Within ML-r²SCAN, the (10$\bar{1}$1) surface plane of RaCa$_6$O(PO$_4$)$_4$ (R$\bar{3}$m) is found to have a γ$_{surf}$ of 0.90 J m-2.
The (001) surface plane of Th$_2$AlSi$_2$ (C2/c) was studied in ML-r²SCAN, where its γ$_{surf}$ equals 1.28 J m-2.
The (010) surface of Cu16PdFe7Sn8Se32 (P21/c) was studied in ML-r²SCAN, where its γ$_{surf}$ equals 0.35 J m-2.
The (11$\bar{1}$) surface plane of CaAgSn$_2$Te$_4$ (P2/m) was studied in ML-r2SCAN+rVV10, where its γ$_{surf}$ equals 0.42 J m-2.